Approximate values from a learned model for known or invented materials (not calculations):

ML-PBEsol+SOC run on TaTiN in P4/nmm, #129 finished: ρ(300 K) = 21.5 micro-ohm cm